Estimated by a model fitted to DFT

Crystal, Functional, Work of separation per unit area [J/m2]
film of cubic CoSi(111) on monoclinic Pt6Si5(001), estimated r2SCAN+rVV10, 4